## (110) CaCo2F6 surface (P42/mnm)
ML-DFT (r2SCAN) results
E_vac − E_VBM: 5.42 eV

## (3-2-12) CoCrO3 surface (R-3)
ML-r²SCAN+U results
E_vac − E_VBM: 5.50 eV

## (31-1) Nb6Si2S9I20 surface (C2)
ML-r²SCAN+D4 results
E_vac − E_VBM: 5.93 eV

## Y2Te3 (P-3m1), (0001) surface
ML-r²SCAN+rVV10 results
E_vac − E_VBM: 6.20 eV

## (101) CaY2HfBeAl4O13 surface (P-421m)
ML-r²SCAN+rVV10 results
E_vac − E_VBM: 6.07 eV

## (40-41) Sr3Ca9N8 surface (R-3)
ML-r²SCAN+U results
E_vac − E_VBM: 2.24 eV

## (010) C12H13ClN2O surface (Pmn21)
ML-DFT (r2SCAN) results
E_vac − E_VBM: 5.43 eV

## Ba8P5Br (I-4), (101) surface
ML-DFT (r2SCAN) results
E_vac − E_VBM: 2.73 eV

## Ba3NaSbO6 (R-3c), (11-20) surface
ML-DFT (r2SCAN) results
E_vac − E_VBM: 3.57 eV

## C6H18N2O6P2 (P21/c), (11-1) surface
ML-r²SCAN+rVV10 results
E_vac − E_VBM: 6.23 eV

## (211) LuCoTe surface (F-43m)
ML-DFT (r2SCAN) results
E_vac − E_VBM: 3.46 eV

## (001) BaMgTi2Ga4N8 surface (P1)
ML-r²SCAN+rVV10 results
E_vac − E_VBM: 3.94 eV

## (130) Mg7Sc2O10 surface (Cmcm)
ML-DFT (r2SCAN) results
E_vac − E_VBM: 5.00 eV

## (001) SbAsSeS2 surface (P21)
ML-r²SCAN+rVV10 results
E_vac − E_VBM: 5.68 eV

## (31-1) K5AmO6 surface (C2/m)
ML-DFT (r2SCAN) results
E_vac − E_VBM: 3.31 eV

## (010) ScO2 surface (C2/m)
ML-DFT (r2SCAN) results
E_vac − E_VBM: 5.03 eV

## AgGaSiTe4 (I-4), (100) surface
ML-r²SCAN+rVV10 results
E_vac − E_VBM: 5.30 eV

## (001) CsRbMo4As2Se6 surface (P-1)
ML-r²SCAN+rVV10 results
E_vac − E_VBM: 2.49 eV

## (40-1) Y2Si2O7 surface (C2/m)
ML-DFT (r2SCAN) results
E_vac − E_VBM: 6.64 eV

## (1-10) SiAg9Au3S8 surface (P1)
ML-DFT (r2SCAN) results
E_vac − E_VBM: 5.61 eV

## (110) Cs3BiSe3 surface (P213)
ML-r²SCAN+rVV10 results
E_vac − E_VBM: 4.04 eV

## (10-10) Al3NC surface (P63/mmc)
ML-DFT (r2SCAN) results
E_vac − E_VBM: 3.80 eV

## (11-1) Cu2HfI6 surface (C2/m)
ML-r²SCAN+rVV10 results
E_vac − E_VBM: 5.64 eV

## (101) LaTiNbO6 surface (P212121)
ML-DFT (r2SCAN) results
E_vac − E_VBM: 6.73 eV

## (01-12) CaGa2As2 surface (R-3m)
ML-DFT (r2SCAN) results
E_vac − E_VBM: 3.42 eV

## AgHg2BSe4 (I-4), (102) surface
ML-r²SCAN+rVV10 results
E_vac − E_VBM: 5.48 eV

## C24H10F10Hg (P-1), (20-1) surface
ML-r²SCAN+rVV10 results
E_vac − E_VBM: 5.96 eV

## (001) ErBiGeO5 surface (Pbca)
ML-DFT (r2SCAN) results
remark: 4f levels left out
E_vac − E_VBM: 6.18 eV

## (11-20) LiScO2 surface (R-3m)
ML-DFT (r2SCAN) results
E_vac − E_VBM: 5.42 eV

## (010) NaPH2SeO surface (P1)
ML-r²SCAN+rVV10 results
E_vac − E_VBM: 5.62 eV

## (111) CaTiN2 surface (P1)
ML-DFT (r2SCAN) results
E_vac − E_VBM: 3.42 eV

## (10-11) Sc8SiGe3O20 surface (P3)
ML-DFT (r2SCAN) results
E_vac − E_VBM: 6.81 eV